Formula & Symmetry & Functional & N(E$_F$) [per eV per atom] \\
\hline
La2Pt4GaRu3 & C2 & ML-r2SCAN meta-GGA & 0.61 \\
hexagonal Cu$_7$Ta$_8$ZrGe$_{14}$N$_{30}$ & #194 & ML-r2SCAN meta-GGA & 0.120 \\